Machine-learning estimates, not calculations

Crystal	Case	Method	Result
Si	Ge–Ni defect pair (Ge_{Si}–Ni_{i})	ML-HSE06 hybrid DFT	complex binding energy for Fermi energy at the conduction band edge (energy cost of separating the pair) -0.07 eV
ZnO	Zn–Zn defect pair (Zn_{i}–Zn_{i})	ML-estimated HSE06 hybrid DFT	complex binding energy for neutral pair from neutral constituents (energy cost of separating the pair) -0.53 eV